Approximate values from a learned model for real and hypothetical materials (not first-principles results):

With ML-r2SCAN, we obtain for an amorphous SiO₂/HfO₂ gate stack with 50% P–50% Pa oxide dipole layer (remark: a learned potential made the glass; this method failed a lab check; the HfO2 is largely crystalline) a threshold voltage shift ΔV_th of -0.441 V.
With ML-r2SCAN, we obtain for amorphous SiO2/HfO2 with an oxide layer of 75% Eu and 25% Nb (remark: a learned potential made the glass; this method failed a lab check; the HfO2 is largely crystalline) a threshold voltage shift ΔV_th of -0.315 V.
With ML-r2SCAN, we obtain for an amorphous SiO₂/HfO₂ gate stack with 75% Pm–25% Sr oxide dipole layer (remark: a learned potential made the glass; this method failed a lab check; the HfO2 is largely crystalline) a threshold voltage shift ΔV_th of -0.748 V.
With ML-r2SCAN, we obtain for an amorphous SiO₂/HfO₂ gate stack with 75% Tc–25% Sn oxide dipole layer (remark: a learned potential made the glass; this method failed a lab check; the HfO2 is largely crystalline) a threshold voltage shift ΔV_th of -0.147 V.
Calculations on an amorphous SiO₂/HfO₂ gate stack with 75% Ba–25% Ge oxide dipole layer with ML-r2SCAN (remark: a learned potential made the glass; this method failed a lab check; the HfO2 is largely crystalline) yield a threshold voltage shift ΔV_th of -1.127 V.
Calculations on a-SiO₂/(P,Ca)O_x/a-HfO₂ (interlayer with P:Ca = 50:50 and 10.9×10¹⁴ cations cm⁻²) with ML-r2SCAN (remark: a learned potential made the glass; this method failed a lab check; the HfO2 is largely crystalline) yield a threshold voltage shift ΔV_th of -0.572 V.
Calculations on an amorphous SiO₂/HfO₂ gate stack with 75% Al–25% P oxide dipole layer with ML-r2SCAN (remark: a learned potential made the glass; this method failed a lab check; the HfO2 is largely crystalline) yield a threshold voltage shift ΔV_th of 0.055 V.
With ML-r2SCAN, we obtain for amorphous SiO2/HfO2 with an oxide layer of 75% Gd and 25% La (remark: a learned potential made the glass; this method failed a lab check; the HfO2 is largely crystalline) a threshold voltage shift ΔV_th of -0.506 V.
With ML-r2SCAN, we obtain for an amorphous SiO₂/HfO₂ gate stack with 50% Ac–50% Ge oxide dipole layer (remark: a learned potential made the glass; this method failed a lab check; the HfO2 is largely crystalline) a threshold voltage shift ΔV_th of -0.412 V.
Calculations on amorphous SiO2/HfO2 with an oxide layer of 75% Sm and 25% Ga with ML-r2SCAN (remark: a learned potential made the glass; this method failed a lab check; the HfO2 is largely crystalline) yield a threshold voltage shift ΔV_th of -0.390 V.
Calculations on an amorphous SiO₂/HfO₂ gate stack with 75% V–25% Te oxide dipole layer with ML-r2SCAN (remark: a learned potential made the glass; this method failed a lab check; the HfO2 is largely crystalline) yield a threshold voltage shift ΔV_th of -0.474 V.
With ML-r2SCAN, we obtain for an amorphous SiO₂/HfO₂ gate stack with 75% Sm–25% Lu oxide dipole layer (remark: a learned potential made the glass; this method failed a lab check; the HfO2 is largely crystalline) a threshold voltage shift ΔV_th of -0.431 V.
With ML-r2SCAN, we obtain for amorphous SiO2/HfO2 with an oxide layer of 50% Gd and 50% In (remark: a learned potential made the glass; this method failed a lab check; the HfO2 is largely crystalline) a threshold voltage shift ΔV_th of -0.289 V.
With ML-r2SCAN, we obtain for an amorphous SiO₂/HfO₂ gate stack with 75% Sr–25% Ag oxide dipole layer (remark: a learned potential made the glass; this method failed a lab check; the HfO2 is largely crystalline) a threshold voltage shift ΔV_th of -1.247 V.
With ML-r2SCAN, we obtain for an amorphous SiO₂/HfO₂ gate stack with 75% W–25% Mg oxide dipole layer (remark: a learned potential made the glass; this method failed a lab check; the HfO2 is largely crystalline) a threshold voltage shift ΔV_th of -0.194 V.
Calculations on an amorphous SiO₂/HfO₂ gate stack with 75% Te–25% W oxide dipole layer with ML-r2SCAN (remark: a learned potential made the glass; this method failed a lab check; the HfO2 is largely crystalline) yield a threshold voltage shift ΔV_th of -0.840 V.
Calculations on an amorphous SiO₂/HfO₂ gate stack with 75% Ac–25% Tl oxide dipole layer with ML-r2SCAN (remark: a learned potential made the glass; this method failed a lab check; the HfO2 is largely crystalline) yield a threshold voltage shift ΔV_th of -0.776 V.
Calculations on an amorphous SiO₂/HfO₂ gate stack with 75% Pa–25% P oxide dipole layer with ML-r2SCAN (remark: a learned potential made the glass; this method failed a lab check; the HfO2 is largely crystalline) yield a threshold voltage shift ΔV_th of -0.322 V.
Calculations on an amorphous SiO₂/HfO₂ gate stack with 75% Te–25% Gd oxide dipole layer with ML-r2SCAN (remark: a learned potential made the glass; this method failed a lab check; the HfO2 is largely crystalline) yield a threshold voltage shift ΔV_th of -0.711 V.
Calculations on amorphous SiO2/HfO2 with an oxide layer of 75% Be and 25% Te with ML-r2SCAN (remark: a learned potential made the glass; this method failed a lab check; the HfO2 is largely crystalline) yield a threshold voltage shift ΔV_th of -0.112 V.
Calculations on amorphous SiO2/HfO2 with an oxide layer of 75% Rb and 25% La with ML-r2SCAN (remark: a learned potential made the glass; this method failed a lab check; the HfO2 is largely crystalline) yield a threshold voltage shift ΔV_th of -1.813 V.
Calculations on a-SiO₂/(Mg,Lu)O_x/a-HfO₂ (interlayer with Mg:Lu = 50:50 and 10.9×10¹⁴ cations cm⁻²) with ML-r2SCAN (remark: a learned potential made the glass; this method failed a lab check; the HfO2 is largely crystalline) yield a threshold voltage shift ΔV_th of -0.283 V.
Calculations on a-SiO₂/(Dy,Zr)O_x/a-HfO₂ (interlayer with Dy:Zr = 50:50 and 3.6×10¹⁴ cations cm⁻²) with ML-r2SCAN (remark: a learned potential made the glass; this method failed a lab check; the HfO2 is largely crystalline) yield a threshold voltage shift ΔV_th of -0.233 V.
With ML-r2SCAN, we obtain for an amorphous SiO₂/HfO₂ gate stack with 50% Ca–50% La oxide dipole layer (remark: a learned potential made the glass; this method failed a lab check; the HfO2 is largely crystalline) a threshold voltage shift ΔV_th of -0.789 V.